{"formula": "largely disordered Mg3Zn on amorphous Al2O3", "xc": "ML-DFT (r2SCAN)", "remark": "a learned potential made the glass; this method failed a lab check", "eWF [eV]": 3.36}
{"formula": "crystalline W₃Nb–Al₂O₃ interface", "xc": "ML-DFT (r2SCAN)", "remark": "a learned potential made the glass; this method failed a lab check", "eWF [eV]": 4.21}
{"formula": "Mn₃Pd–HfO₂ interface, with 7 interfacial O atoms per nm²", "xc": "ML-DFT (r2SCAN)", "remark": "a learned potential made the glass; this method failed a lab check", "eWF [eV]": 5.00}
{"formula": "MoW–Al₂O₃ interface", "xc": "ML-DFT (r2SCAN)", "remark": "a learned potential made the glass; this method failed a lab check", "eWF [eV]": 4.00}
{"formula": "W3N on amorphous HfSiO4", "xc": "ML-DFT (r2SCAN)", "remark": "a learned potential made the glass; this method failed a lab check", "eWF [eV]": 4.31}
{"formula": "crystalline Ti₃HfN₄–Al₂O₃ interface", "xc": "ML-DFT (r2SCAN)", "remark": "a learned potential made the glass; this method failed a lab check", "eWF [eV]": 3.27}
{"formula": "Ta3Pd on amorphous HfO2", "xc": "ML-DFT (r2SCAN)", "remark": "a learned potential made the glass; this method failed a lab check", "eWF [eV]": 3.82}
{"formula": "Ru₃Sr–Al₂O₃ interface, with 2 interfacial O atoms per nm²", "xc": "ML-DFT (r2SCAN)", "remark": "a learned potential made the glass; this method failed a lab check", "eWF [eV]": 3.34}